Estimated by a model fitted to DFT

| Compound | Theory | Remark | Work of interfacial separation [J/m^2] |
|---|---|---|---|
| Cmcm Gd3NbO7(010) on P42/nmc ZrO2(001) | ML-predicted r2SCAN+rVV10 | - | 1.35 |
| cubic Al(100)/hexagonal SrCuAs(11-20) junction | ML-predicted r2SCAN+rVV10 | this method failed a lab check: work of separation | 1.35 |
| cubic LaTe(100)/orthorhombic Sr3SiO(010) junction | ML-predicted r2SCAN+rVV10 | this method failed a lab check: work of separation | 0.84 |
| trigonal CaZn2P2(10-11)/orthorhombic KO(110) junction | ML-predicted r2SCAN+rVV10 | - | 0.8 |